ML-DFT-r2SCAN gives monoclinic Tm3Sc3Sn2Mo4W4 (Pm, no. 6) a Poisson's ratio ν of 0.31. ML-DFT-r2SCAN predicts that cubic NiIrAsBi (F-43m, no. 216) has a C_abs/V of a small sphere in water (700–1350 nm) of 4.9 μm²/μm³.